β-Al0.25In0.5Ga1.25O3/β-(AlxGa1−x)2O3 (x = 0.625) heterostructure, coherently strained to (001)-oriented β-Al1.5In0.25Ga0.25O3; an ML model of a dielectric-dependent hybrid with spin–orbit coupling (remark: this method failed a lab check); Ev(β-Al0.25In0.5Ga1.25O3) - Ev(β-Al1.25Ga0.75O3): 0.5 eV
Y3InTe6 in R3, T = 300 K; ML-r2SCAN+rVV10; phonon thermal conductivity of the isotopically pure crystal: 1.1 W m-1 K-1
Ge0.1As0.04Te0.21Se0.65 glass; ML-r2SCAN+rVV10 (remark: a learned potential made the glass); density ρ: 4.6 g/cm³
Zn3W/amorphous SiO2 gate stack; ML-r²SCAN (remark: a learned potential made the glass; this method failed a lab check); effective work function of the metal on the dielectric: 4.0 eV
YHf4Zr2Rh3 in Pmma; ML-r²SCAN; bulk modulus B0: 118 GPa
Ir (111)/single-layer HfSe2; ML-r2SCAN+rVV10; Wad (unrelaxed): 1.1 J/m2
Nb6C5 (110)/SrAs (10-10) junction; ML-r2SCAN+rVV10 (remark: this method failed a lab check); work of separation: 2.1 J/m2
InCu16Be7Ge8Te32 in P1; ML-HSEsol; E_form: -0.2 eV/atom
Cu2Ge3Se2O6 in P4_2/mnm; ML-r²SCAN; predicted VBM–CBM gap: 1.0 eV
Sr2ZnSbAs in P2_1/m, (110) facet; ML-r2SCAN+rVV10; ionization potential (IP): 3.7 eV
La0.29Sn0.16Te0.25Se0.3 glass; ML-r2SCAN+rVV10 (remark: a learned potential made the glass); Young's modulus of elasticity: 36 GPa
CsYCS4 in Pnma, (120) facet; ML-r2SCAN+rVV10; surface formation energy: 0.4 J/m2
Al4Tl4TeS7 in P-31c, V_Tl; ML-HSE (remark: further charges may be stable); (0/−) charge transition level above the VBM: 0.2 eV
hafnium zirconium calcium barium oxynitride glass (Zr/(Hf+Zr+Ca+Ba) = 0.27, Ca/(Hf+Zr+Ca+Ba) = 0.09, Ba/(Hf+Zr+Ca+Ba) = 0.04, N/(N+O) = 0.28); ML-r2SCAN+rVV10 (remark: a learned potential made the glass); Young's modulus of elasticity: 137 GPa
Cr4AuIr in F-43m; ML-r²SCAN; G: 99 GPa
K5ReO6 in Pmc2_1, T = 300 K; ML-r²SCAN; phonon thermal conductivity of the isotopically pure crystal: 1.1 W m-1 K-1